Formula; Symmetry; System; Method; Remark; Result
DyCu2In2; P21/m; (100) surface; ML-r²SCAN; -; surface energy σ 1.11 J/m2
(111)-oriented Ge2Rh13 surface; C2/m; -; ML-r²SCAN; -; work function 4.72 eV
Ru3Tc; Pmma; -; ML-r²SCAN; -; predicted E_gap 0.00 eV
Ag3Ca2Sn; Pmc2_1; -; ML-r²SCAN; -; G 21.1 GPa
Al3Cu2Zn4; P-62m; -; ML-r2SCAN, quasi-harmonic to first order; -; direction-averaged linear expansion coefficient α_L(300 K) computed with the r2SCAN functional 19.0 ×10⁻⁶ K⁻¹
(110)-oriented CrF4Na surface; P2_1/c; from the bulk band edges; ML-HSE06; -; E_vac − E_VBM 8.67 eV
amorphous As16Si25S59; -; -; an ML model of a learned potential; -; dens. 2.04 g/cm^3
Ru2B3/diamond(001) stack; -; -; ML-r²SCAN; -; γ_int 3.94 J/m2
Al3La on top of a-HfO2; -; -; ML-r²SCAN; "a learned potential made the glass; this method failed a lab check"; effective gate work function φ_m,eff 3.36 eV
two-layer CdSeO3(H2O) slab; -; -; ML-r2SCAN+rVV10; this method failed a lab check; work of separation W_sep 0.256 J/m2
FFe2IrPt; P-1; -; ML-r²SCAN; -; E_form -0.56 eV atom⁻¹
tetragonal SnO2(110) with a tetragonal Sr2ZnN2(001) overlayer, fit 4; -; -; ML-r2SCAN+rVV10 with HSE06 band edges; -; barrier height for holes going from Sr2ZnN2 to SnO2 3.08 eV
VTe2–PdSe2 monolayer interface; -; -; ML-r2SCAN+rVV10 with HSE06 band edges; this method failed a lab check; Φ_Bn 1.18 eV
interface between Al(111) and SrF2(110) (fluorite type); -; -; ML-r2SCAN+rVV10 with HSE06 band edges; -; Φ_Bn 2.62 eV
AgGe3Cl3; P4/mmm; -; ML-HSEsol; -; electronic dielectric constant 7.72
Ca2SiTe4; P2_1/m; -; ML-r²SCAN; -; predicted E_gap 0.94 eV